| Crystal | Space group | Case | Functional | Remark | Result |
|---|---|---|---|---|---|
| Se18H11PrF2N2O2 | P2_1, #4 | - | ML-r2SCAN+rVV10 | 4f levels left out | predicted band-gap energy 1.8 eV |
| MoSnSb | P4/nmm | (001) surface | ML-RPBE | - | energy of adsorption of CO (GGA-RPBE) -0.3 eV |
| Er7UAl7GaIr32 | P6/mmm | - | ML-r2SCAN | - | intrinsic resistivity at 300 K 85 μΩ·cm |
| ordered Cs1.5Li1.5Cu2O4 | C2/m, #12 | - | ML-r2SCAN | - | bulk modulus 37 GPa |